The following values are all machine-learning estimates of the named functional's results, rather than calculations or measurements. Some random noise has been added.

For V-ended A15-type V3Si(001) coated with W(110), with 8.0 Cl atoms per square nanometre at the boundary (remark: not checked against measurements), we find the ML-predicted r2SCAN relaxed separation work to be about 0.3 J/m².
The ML-predicted r2SCAN functional places the relaxed separation energy per unit area for the NiAl(110)/rock salt-type ZrC(001) interface with 2.3 H atoms per square nanometre (remark: not checked against measurements) at 1.56 J/m².
The relaxed work of adhesion that ML-predicted r2SCAN+rVV10 assigns to the Ir(001)/Ga2O3(11-20) (corundum structure) interface with 0.91 ML of Ti (remark: this method failed a lab check: a work of adhesion's change between two substrates) is about 4.4 J/m2.
For the interface between CuAu(101) and CuAl2-type Ta2Si(112) containing Cr at an areal density of 9.7 nm^-2 (remark: this method has passed no lab check, and failed one on pairs that react), ML-predicted r2SCAN+rVV10 gives the work of separation after relaxation as 3.69 J/m2.
Checked the ML-predicted r2SCAN+rVV10 relaxed film-substrate work of separation for calcite-type CaCO3(10-14) coated with Rh(111), with 11.2 Mg atoms per square nanometre at the boundary (remark: this method failed a lab check: a work of adhesion's change between two substrates) and got 0.7 J/m2.
Here the work of separation (relaxed separated slabs minus the joined interface, per unit area, with the impurity on its preferred side) for Au(001) bonded to TiN(001) (rock salt structure) with an amount of S equivalent to 1.10 ML in between (remark: not checked against measurements) is given by ML-predicted r2SCAN as about 0.4 J/m².
